Estimates, from a fitted model

Columns: ML-estimated energy of formation [eV/atom]; ML-estimated highest Γ-point phonon frequency [THz]; ML-estimated mean atomic volume [Å³]
BiO3Tb is -2.53 18.3 15.25
CeCl6NaRb2 is -2.44 7.76 31.6
AgCs3Te2 (P2_1/c) is -1.00 4.71 48.0
Cd0.59Ho0.41F2.28 is -3.31 13.0 12.84
AlNaS2 is -1.47 14.3 22.0
Br4CdNa2 is -1.53 5.77 29.3
K3HoCl6 is -2.43 8.14 30.8
SiZn is 0.01 10.6 17.01
Sn7.2248In9.1952Ge4 is -0.02 5.24 26.9
Zr0.86Y0.14O1.893 is -3.79 22.8 11.81
Lu2Se3 is -2.02 5.98 27.0
Cl3In is -1.40 9.25 26.5
CuF6K2 is -2.20 16.7 14.53
Cd2K12O20P3Sm3 is -2.52 27.0 16.75
B2Cu2O11Se2 is -1.30 36.1 11.79
I10In7 is -0.54 4.33 39.4
FeOs is 0.05 7.14 12.75
Ag2Pd is -0.08 5.54 16.11
NiYZn (P-62m) is -0.42 6.54 18.10
Mo12Pr is 0.05 9.25 16.52
CaCo3O4 is -1.76 16.8 10.77
HfTl is -0.14 4.02 22.1
C2Sc is -0.29 49.2 11.40
OP is -1.60 30.5 16.57